Crystal & Symmetry & Method & Conduction band spin-splitting energy [meV] \\
\hline
SrLa3SbSe4 & Pnma & ML-r2SCAN + spin-orbit coupling & 0.0 \\
Ag3Ge4In3S4Se6 & I2_12_12_1 & ML-r2SCAN + spin-orbit coupling & 0.0 \\
K2GdNpO6 & Fm-3m & ML-r2SCAN + spin-orbit coupling & 0.0 \\
AlBaS4Y & P2_1/m & ML-r2SCAN + spin-orbit coupling & 0.0 \\
Ca2AgPtSF7 & P4/nmm & ML-r2SCAN + spin-orbit coupling & 0.0 \\
C12H12TlCl3P2 & P-1 & ML-r2SCAN + spin-orbit coupling & 0.0 \\
Br2Cu32GeH16N8 & P-1 & ML-r2SCAN + spin-orbit coupling & 0.0 \\
Ag2GeS2Se & Cmc2_1 & ML-r2SCAN + spin-orbit coupling & 0.1 \\
ordered Rb2Te0.8Se0.2 & I4/m & ML-r2SCAN + spin-orbit coupling & 0.0 \\
AgPdAuO4 & Imma & ML-r2SCAN + spin-orbit coupling & 0.0 \\
distrontium silicide (Sr2Si) & Fm-3m & ML-r2SCAN + spin-orbit coupling & 0.0 \\
C16H16BrF3O2 & P2_1 & ML-r2SCAN + spin-orbit coupling & 0.0 \\
Ga11La6NbO28 & C2 & ML-r2SCAN + spin-orbit coupling & 0.5 \\
Cs8Sb2Te & Immm & ML-r2SCAN + spin-orbit coupling & 0.0 \\
FrSb(SO4)2 & R-3 & ML-r2SCAN + spin-orbit coupling & 0.0 \\
AgCl6RbRu & P1 & ML-r2SCAN + spin-orbit coupling & 3.1 \\
Rb2Sb(SO4)F3 & P212121 & ML-r2SCAN + spin-orbit coupling & 12.8 \\
BiCl3I3Li2Tl & R-3 & ML-r2SCAN + spin-orbit coupling & 0.0 \\
ordered Si2.5Sn2.5As6O25 & P-1 & ML-r2SCAN + spin-orbit coupling & 0.0 \\
Br8LaRb2 & C2/m & ML-r2SCAN + spin-orbit coupling & 0.0 \\
Cs5O4Sc & P2_12_12_1 & ML-r2SCAN + spin-orbit coupling & 0.0 \\
BeCu2S4Si & Pmn2_1 & ML-r2SCAN + spin-orbit coupling & 0.0 \\
BKLi2Se3 & Pmmn & ML-r2SCAN + spin-orbit coupling & 0.0 \\
GeS2Sr & C2/c & ML-r2SCAN + spin-orbit coupling & 0.0 \\